Estimates for ideal, clean interfaces

Ag(001) on Sn-ended Zr2SnC(0001) (211 MAX structure) / estimated r2SCAN+rVV10 (remark: this method has passed no lab check, and failed one on pairs that react) / interface separation energy 2.01 J m⁻²
Pt(110)/YFeO3(001) / estimated r2SCAN+rVV10 (remark: this method failed a lab check: work of separation) / work of separation per unit area 2.35 J m⁻²
ThTe(110)/MgB2(10-11) / estimated r2SCAN+rVV10 / work of separation per unit area 1.84 J m⁻²
NbPd3(001)/NiGe(001) / estimated r2SCAN+rVV10 / work of separation per unit area 3.52 J m⁻²
La(111) on SnO(001) (litharge structure) / estimated r2SCAN+rVV10 (remark: this method failed a lab check: a work of adhesion's change between two substrates) / interface separation energy 0.95 J m⁻²
Co(0001) on Ta2B(101) (CuAl2 structure) / estimated r2SCAN+rVV10 (remark: this method has passed no lab check, and failed one on pairs that react) / interface separation energy 4.47 J m⁻²
YPt2(100)/Fe3Si(100) / estimated r2SCAN+rVV10 / work of separation per unit area 4.1 J m⁻²
C2/m TaAs2(20-1) on Pnma Cr3C(001) / estimated r2SCAN+rVV10 / work of separation per unit area 4.08 J m⁻²
ScB2(11-20)/Ti(10-11) / estimated r2SCAN+rVV10 / work of separation per unit area 4.48 J m⁻²
TmMg(100)/W2B(101) / estimated r2SCAN+rVV10 / work of separation per unit area 3.82 J m⁻²
PdSi(101)/hexagonal Co(10-10) / estimated r2SCAN+rVV10 / work of separation per unit area 3.43 J m⁻²
YAg(100)/Cu3Au(110) / estimated r2SCAN+rVV10 / work of separation per unit area 3.64 J m⁻²
Ti(0001)/Ag(110) / estimated r2SCAN+rVV10 / work of separation per unit area 2.93 J m⁻²
Cu(111)/rhombohedral Ga2O3(0001) / estimated r2SCAN+rVV10 (remark: this method failed a lab check: work of separation) / work of separation per unit area 1.31 J m⁻²
Pm-3m BaNbO3(100) on F-43m ZnSe(100) / estimated r2SCAN+rVV10 (remark: this method failed a lab check: work of separation) / work of separation per unit area 1.34 J m⁻²
Mn2Au(001)/YSe(100) / estimated r2SCAN+rVV10 / work of separation per unit area 1.58 J m⁻²
CoGe2(110)/XeF2(101) / estimated r2SCAN+rVV10 (remark: this method failed a lab check: work of separation) / work of separation per unit area 2.28 J m⁻²
film of Rh(001) on Mo2N(100) / estimated r2SCAN+rVV10 (remark: this method has passed no lab check, and failed one on pairs that react) / interface separation energy 4.34 J m⁻²
TbHg(100)/TiPtGe(100) / estimated r2SCAN+rVV10 (remark: this method failed a lab check: work of separation) / work of separation per unit area 2.93 J m⁻²
ThCl4(101)/PbF2(110) / estimated r2SCAN+rVV10 / work of separation per unit area 0.56 J m⁻²
R-3 NiTiO3(0001) on Fm-3m SnTe(111) / estimated r2SCAN+rVV10 / work of separation per unit area 0.97 J m⁻²
Ni(100)/HfSe2(0001) / estimated r2SCAN+rVV10 (remark: this method failed a lab check: work of separation) / work of separation per unit area 1.37 J m⁻²
Os(0001) on TeO2(101) (paratellurite structure) / estimated r2SCAN+rVV10 (remark: this method failed a lab check: a work of adhesion's change between two substrates) / interface separation energy 1.13 J m⁻²
LaCu2(10-11)/TaN(11-20) (P-6m2) / estimated r2SCAN+rVV10 / work of separation per unit area 3.01 J m⁻²
Li2O(111)/cubic HfO2(111) / estimated r2SCAN+rVV10 / work of separation per unit area 0.45 J m⁻²
C2/m TaTe2(20-1) on R-3m AgScO2(0001) / estimated r2SCAN+rVV10 (remark: this method failed a lab check: work of separation) / work of separation per unit area 1.08 J m⁻²
Cr(110) on HfSi(210) (FeB structure) / estimated r2SCAN+rVV10 (remark: this method has passed no lab check, and failed one on pairs that react) / interface separation energy 3.67 J m⁻²
Li(111)/Rh2P(111) / estimated r2SCAN+rVV10 / work of separation per unit area 2.39 J m⁻²
PdAs2(100)/Fe(100) / estimated r2SCAN+rVV10 / work of separation per unit area 2.76 J m⁻²
PdTe(0001)/Cs2Se3(110) / estimated r2SCAN+rVV10 (remark: this method failed a lab check: work of separation) / work of separation per unit area 0.73 J m⁻²
P21/m PbTi3O7(100) on Pa-3 SrN2O6(110) / estimated r2SCAN+rVV10 / work of separation per unit area 0.28 J m⁻²
Fm-3m Cu(100) on P6/mmm TaB2(0001) / estimated r2SCAN+rVV10 / work of separation per unit area 4.1 J m⁻²